Estimates, from a fitted model

For each compound: ML-estimated lattice parameter a [Å]; ML-estimated formation enthalpy per atom [eV/atom]; ML-estimated total thermal conductivity [W m⁻¹ K⁻¹]; ML-estimated bulk modulus [gigapascals]; ML-estimated melting point [kelvin]
TaMnAlFe [Fm-3m] is 6.249, -0.28, 15.0, 191, 1750
hexagonal ScK3Ge2O7 [P63/mmc] is 6.183, -2.5, 2.27, 75, 1584
hexagonal CuKCBrO3 [P-6c2] is 6.63, -1.4, 2.05, 29.6, 829
cubic Be13Zr [Fm-3c] is 8.94, -0.19, 55, 127, 1964
tetragonal ZnCs2H4 [P42/mnm] is 8.41, -0.33, 1.14, 12.1, 604
CsLi2N [P6/mmm] is 4.253, -0.23, 2.41, 23.3, 827
cubic N2H8PdF6 [Fm-3m] is 6.90, -1.2, 1.86, 24.2, 446
cubic Ru0.91Ir0.09Se2 [Pa-3] is 6.252, -0.55, 7.5, 155, 1711